Machine-learning estimates for materials that may not exist (not simulated directly):

When the (110) surface of SnGe₅Si [P222₁, #17] (from the bulk band edges) is calculated with ML-HSE06, the VBM depth below vacuum is 4.79 eV.
We ran ML-HSE06 on the (001) surface of BeSiP2 [I-42d] (from the bulk band edges) and found that its VBM depth below vacuum is 6.22 eV.
When the (331) surface of Mg₃FeSn₃As₁₀ [F4̄3m, #216] (from the bulk band edges) is calculated with ML-HSE06, the VBM depth below vacuum is 5.11 eV.
When the (110) surface of ScGeTaO₆ [P4₂nm, #102] (from the bulk band edges) is calculated with ML-HSE06, the VBM depth below vacuum is 8.70 eV.
We ran ML-r2SCAN on the (010) surface of Li₃PSe₄ [Pmn2₁, #31] (from the bulk band edges) and found that its VBM depth below vacuum is 5.88 eV.
When the (151) surface of BaGa3Cu3Bi3O13 [Cmmm] (from the bulk band edges) is calculated with ML-HSE06, the VBM depth below vacuum is 6.20 eV.
We ran ML-r2SCAN+U on the (01-12) surface of ZrCO3 [R-3c] (from the bulk band edges) and found that its VBM depth below vacuum is 6.97 eV.
We ran ML-HSE06 on the (010) surface of Cs₂ZnCl₄ [P2₁/c, #14] (from the bulk band edges) and found that its VBM depth below vacuum is 7.46 eV.
When the (111) surface of K₂TiF₆ [Fm3̄m, #225] (from the bulk band edges) is calculated with ML-r2SCAN, the VBM depth below vacuum is 8.78 eV.
When the (110) surface of Sc₂In₅Bi₃O₁₅ [Ia3̄d, #230] (from the bulk band edges) is calculated with ML-r2SCAN, the VBM depth below vacuum is 5.73 eV.
We ran ML-r2SCAN+rVV10 on the (101) surface of PdH₂Se₄O₁₄ [P2₁/c, #14] (from the bulk band edges) and found that its VBM depth below vacuum is 7.69 eV.
When the (010) surface of KNaHgSe₂ [P2/c, #13] (from the bulk band edges) is calculated with ML-HSE06, the VBM depth below vacuum is 5.13 eV.
When the (101̄0) surface of La₁₃Hg₂O₂₀ [P3̄m1, #164] (from the bulk band edges) is calculated with ML-HSE06, the VBM depth below vacuum is 4.04 eV.
We ran ML-HSE06 on the (100) surface of Y2MgO4 [P21/c] (from the bulk band edges) and found that its VBM depth below vacuum is 6.15 eV.
When the (102̄) surface of NaFeNbS₃ [P2₁/m, #11] (from the bulk band edges) is calculated with ML-r2SCAN, the VBM depth below vacuum is 4.14 eV.
When the (11̄1) surface of Fe₂Ti₈O₁₉ [P1̄, #2] (from the bulk band edges) is calculated with ML-r2SCAN+U, the VBM depth below vacuum is 7.42 eV.
We ran ML-HSE06 on the (012̄) surface of TiIn₈Ge₃O₂₀ [P1̄, #2] (from the bulk band edges) and found that its VBM depth below vacuum is 8.23 eV.
When the (010) surface of InV₃O₉ [C2/c, #15] (from the bulk band edges) is calculated with ML-HSE06, the VBM depth below vacuum is 10.07 eV.
When the (100) surface of MgMnWO6 [P42nm] (from the bulk band edges) is calculated with ML-HSE06, the VBM depth below vacuum is 8.89 eV.
We ran ML-r2SCAN on the (0001) surface of YOF [R3̄m, #166] (from the bulk band edges) and found that its VBM depth below vacuum is 6.79 eV.
When the (001) surface of ZnIn₂TeSe₃ [P1, #1] (from the bulk band edges) is calculated with ML-HSE06, the VBM depth below vacuum is 5.90 eV.
When the (211) surface of NdSCl [P21/c] (from the bulk band edges) is calculated with ML-HSE06 (remark: 4f levels left out), the VBM depth below vacuum is 6.56 eV.
We ran ML-HSE06 on the (101) surface of Sr₃Ga₂Ti₄O₁₄ [C2, #5] (from the bulk band edges) and found that its VBM depth below vacuum is 7.34 eV.
We ran ML-r2SCAN on the (110) surface of MgBeSe2 [I-42d] (from the bulk band edges) and found that its VBM depth below vacuum is 6.22 eV.